1. BiScTe<sub>3</sub> (R3m), O incorporated on the Te sublattice: ML-HSE06 hybrid DFT (remark: further charges may be stable) transition level above valence band (0/-1) 1.14 eV